# Estimates from a network trained on simulations

| Compound | Symmetry | Method | Static permittivity |
|---|---|---|---|
| BaBr2·H2O | Pnma | ML-r2SCANh | 9.0 |
| Sr2Si5N8 | Pmn21 | ML-r2SCAN | 12.4 |